Machine-learning estimates, not calculations

La2O3, C_O–V_O complex in charge state -2, hexagonal
functional: surrogate r2SCAN
migration barrier: 2.05 eV

zinc-blende ZnSe, Sr on Zn moving with a neighbouring V_Zn, q = -2
functional: ML-HSE06
hopping barrier for long-range diffusion: 1.76 eV

molybdenite (MoS2) [P63/mmc], nearest-neighbour pair of the K-on-Mo substitution and the Be_Mo substitutional defect
functional: ML-HSE06
binding energy (positive if they attract) (Be_Mo(-1) + K_Mo(0) → Be_Mo–K_Mo(-1)): 2.36 eV

zircon-type HfSiO4, Ba on Si's site next to Si on Hf's site
functional: surrogate HSE06
remark: shallow levels aren't counted
charge transition level (+2/+1) below the conduction band minimum: 6.53 eV

zinc-blende GaAs, Hf occupying one Ga site and Si occupying one Ga site side by side
functional: surrogate HSE06
pair binding energy (Hf_Ga(+1) + Si_Ga(+1) + 2 e⁻ → Hf_Ga–Si_Ga(0)): -0.22 eV

monoclinic ZrO2, fluorine in place of one oxygen atom next to indium in place of one zirconium atom
functional: ML-predicted HSE06
charge-conserving binding energy for F_O(+1) + In_Zr(-1) → F_O–In_Zr(0): 0.48 eV

cuprite Cu2O, Te on the O sublattice adjacent to Mg at a site normally held by Cu
functional: ML-predicted HSE06
remark: shallow levels aren't counted
transition level above valence band (0/-1): 1.78 eV

cubic In2O3, nearest-neighbour configuration of N at an interstitial site and substitutional Fe on the In site
functional: ML-HSE06
binding energy (positive if they attract) (Fe_In(0) + N_i(+1) → Fe_In–N_i(+1)): 0.62 eV

C [Fd-3m], mobile interstitial Ga carrying total charge 0, diamond-cubic
functional: ML-predicted HSE06
energy barrier for diffusion (excluding formation): 3.4 eV

MgO [Fm-3m], V_Mg-Cl_i complex
functional: ML-predicted HSE06
pair binding energy at total charge -2: 1.27 eV

β-Ga2O3, In on Ga's site next to interstitial Cu
functional: ML-estimated HSE06
complex binding energy, In_Ga(0) + Cu_i(+2) → In_Ga–Cu_i(+2): -0.03 eV

crystalline InGaZnO4, with Ga and Zn ordered in rows, Al at a site normally held by In adjacent to B at a site normally held by In
functional: surrogate HSE06
binding energy with pair and constituents neutral: 0.08 eV

SiC [P63mc], migration of interstitial I, 4H, charge -1
functional: ML-HSE06
hopping barrier for long-range diffusion: 1.35 eV

wurtzite AlN, complex of one Zn atom in place of a host Al atom and the Nb-on-Al substitution at nearest-neighbour separation
functional: ML-HSE06
remark: shallow levels aren't counted
(+1/0) level measured from the valence band maximum: 3.51 eV

rutile SnO2 [P42/mnm], nearest-neighbor pair of a Sr_Sn substitution and a Ca atom occupying a Sn site
functional: ML-predicted HSE06
equilibrium binding energy at the conduction band's bottom: -1.56 eV

rhombohedral YOF, Zr_i in the +4 charge state
functional: ML-HSE06
migration barrier: 2.42 eV

monoclinic HfO2, one Li atom in an interstitial position directly beside a single Y atom replacing Hf
functional: ML-predicted HSE06
remark: shallow levels aren't counted
distance of the 0/-1 level below the conduction band: 0.11 eV

fcc Pt, vacancy-assisted Ga on Pt sites (with V_Pt)
functional: surrogate r2SCAN
energy barrier for diffusion (excluding formation): 1.22 eV

HfZrO4 [Pc], complex of indium at a hafnium site and a lanthanum atom occupying a zirconium site, an ordered alloy
functional: ML-HSE06
remark: shallow levels aren't counted
+1/0 level relative to the VBM: 0.56 eV

anatase TiO2, P on the Ti site paired with a Ti vacancy in charge state -3
functional: ML-estimated HSE06
migration enthalpy: 2.61 eV

rhombohedral LaAlO3, nearest-neighbor pair of a Ni interstitial and Ca replacing an Al atom
functional: ML-estimated HSE06
fixed-charge binding energy (q = +1): 0.64 eV

diamond cubic Si [Fd-3m], complex of Ag replacing a Si atom and S on the Si site
functional: ML-HSE06
energy gain upon Ag_Si(0) + S_Si(+2) → Ag_Si–S_Si(+2): 1.42 eV

Si2N2O [Cmc21], complex of iron in place of one silicon atom and sulfur replacing a nitrogen atom
functional: surrogate HSE06
binding energy (positive if they attract) (between neutral defects): 5.56 eV

bulk 2H-WS2, nearest-neighbour pair of a single Ti atom replacing W and the Li_W substitutional defect
functional: surrogate HSE06
pair binding energy at total charge -1: 0.85 eV